| compound | space group | system | method | remark | result |
|---|---|---|---|---|---|
| ZrTiVO6 | P-1 | - | ML-r2SCAN+U | - | shear elastic modulus 84 GPa |
| Al₀.₅Ga₀.₅As/Al₀.₉₃₇₅Ga₀.₀₆₂₅As heterojunction (substrate: GaAs(001)) | - | - | ML-HSE06+SOC | this method failed a lab check | conduction band discontinuity ΔEc (positive if higher in the second layer) -0.24 eV |
| MgIn₂SiAs₄ | I4̄2m | vacancy on the arsenic sublattice | ML-DD-RSH-CAM | further charges may be stable | acceptor level (1−/0) above Ev 1.11 eV |
| Cd₃Mo in contact with a-Al₂O₃, with 4.5 interfacial O atoms per nm² | - | - | ML-r²SCAN | a learned potential made the glass; this method failed a lab check | effective work function (EWF) 4.82 eV |
| ScAl₃ | I4/mmm | - | ML-r²SCAN | - | plasma energy ħω_p 5.26 eV |
| RhSc₃S₆ | R3 | - | ML-HSE | - | estimated VBM–CBM gap 1.99 eV |
| Nb₂PdTe₆ in bilayer form | - | - | ML-r2SCAN+rVV10 | this method failed a lab check | work of adhesion 0.360 J m-2 |
| Cr(110) on Bi₂O₃(1̄01) (bismite structure) | - | - | ML-r2SCAN+rVV10 | this method failed a lab check | interfacial work of separation 2.20 J m-2 |